ML-r2SCAN+rVV10 with HSE06 band edges predicts that single-layer BiOBr supported on Au(100) (remark: this method failed a lab check) has a Schottky barrier Φ<sub>n</sub> of -0.2 eV.
ML-r2SCAN+rVV10 with HSE06 band edges gives single-layer WS<sub>2</sub> supported on Fe(110) (remark: this method failed a lab check) a Schottky barrier Φ<sub>n</sub> of 0.8 eV.
ML-r2SCAN+rVV10 with HSE06 band edges predicts that single-layer ZrS<sub>2</sub> supported on In(101) (remark: this method failed a lab check) has a Schottky barrier Φ<sub>n</sub> of 0.3 eV.
ML-r2SCAN+rVV10 with HSE06 band edges gives monolayer Bi2Te3 on ZrTe2 (remark: this method failed a lab check) a Schottky barrier Φ<sub>n</sub> of -0.1 eV.